Values estimated by a neural network for real and hypothetical materials (not first-principles results)

Calculations on Na on Cd's site in Ag2CdIn2S5 (Cm) with an ML model of the study of a defect (r²SCAN, against HSE06's band edges) (remark: further charges may be stable) yield an E_f(defect) at EF = (EV + EC)/2 for the most favorable chemical potentials of 0.34 eV.
With ML-DFT-r2SCAN, we obtain for Nb8Si (P21/m) a ΔEf of -0.15 eV/atom.
Calculations on a hexagonal Ti(0001)/monoclinic ZrSe3(001) junction with ML-r²SCAN+rVV10 (remark: this method failed a lab check) yield a work of separation W_sep of 3.14 J/m^2.
Calculations on the Sr2Pt4In3Ge(112) surface (P-4m2) with ML-DFT-r2SCAN yield a surface energy per unit area of 0.84 J/m^2.
With ML-r²SCAN+rVV10, we obtain for monolayer GeS contacted by Ga(010) an energy per unit area to separate the interface into unrelaxed slabs of 1.12 J/m^2.
With ML-DFT-r2SCAN, we obtain for TiNb2O4 (Cm) a predicted energy gap of 0.00 eV.
With ML-DFT-HSE06, we obtain for La6CuW2O13Cl5 (P-1) a predicted energy gap of 2.84 eV.
With ML-r²SCAN+rVV10, we obtain for Im-3m Na(111) on P42/n Nb3Si(110) (remark: this method failed a lab check) a work of separation W_sep of 1.28 J/m^2.
With ML-DFT-r2SCAN, we obtain for YAlTe3 (R-3) an effective mass of electrons of 0.66 m_0.
With ML-r²SCAN+U, we obtain for TiMoF8 (P-3) a modulus of elasticity in shear of 15.9 GPa.
With ML-DFT-r2SCAN, we obtain for the crystalline Nb3WC4–a-ZrO2 interface, with 2 O/nm² at the interface (remark: a learned potential made the glass) a work per unit area to separate the interface without relaxation of 3.41 J/m^2.
Calculations on Zn5Fe4Ir (P4/mmm) with ML-DFT-r2SCAN yield a predicted energy gap of 0.00 eV.
With ML-DFT-HSE06, we obtain for BiAlTeO6 (P321) a predicted energy gap of 3.84 eV.
Calculations on Ga7Si31S62 glass (at.%) with ML-DFT-HSE06 (remark: a learned potential made the glass) yield a predicted band gap Eg excluding band-tail states of 3.38 eV.
With ML-DFT-r2SCAN, we obtain for Ga and Y on each other's sites in YGaO3 (P63cm) (charge: 0) a formation energy of a close antisite pair of 1.81 eV.
Calculations on a TaSi2 contact on GaN(10-10) with ML-r²SCAN with HSE06 band edges (remark: this method failed a lab check) yield an n-type barrier height of 0.63 eV.
Calculations on TiCu2O4 (C2/c) with ML-PBEsol+U (remark: without LO-TO splitting) yield a top zone-centre optical mode of 678 1/cm.
With an ML model of a learned potential, we obtain for SiO2–Al2O3–Y2O3 glass (57.1 mol% SiO2, 26.4 mol% Al2O3, 16.4 mol% Y2O3) a mass density of 3.19 g cm⁻³.
With ML-r²SCAN+rVV10, we obtain for Cs2NaAg3Te5 (P1) (remark: without LO-TO splitting) a top zone-centre optical mode of 188 1/cm.
With ML-DFT-r2SCAN, we obtain for Ca24Ru5WO36 (Pm) a ΔEf of -2.73 eV/atom.
Calculations on the InAs0.6875P0.3125/Cd0.375Mg0.625S0.25Se0.375Te0.375 heterojunction, coherently strained to (001)-oriented Zn0.25Cd0.3125Mg0.4375S0.75Se0.25 with ML-HSE06 with spin–orbit coupling (remark: this method failed a lab check) yield a VBM of the first layer relative to the second layer of 0.67 eV.
With ML-r²SCAN+rVV10 with HSE06 band edges, we obtain for Im-3m Nb(100) on R-3m NiBr2(0001) (remark: this method failed a lab check) an n-type barrier height of 1.09 eV.
Calculations on KBiTe2 (C2/c) with ML-DFT-r2SCAN yield a predicted energy gap of 1.21 eV.
With an ML model of the study of adsorption in HSE06 (starting from r²SCAN+rVV10's structures), we obtain for the (001) surface of RbLi3S2 (C2/m) a HSE06 ΔE_ads(H) of 1.41 eV.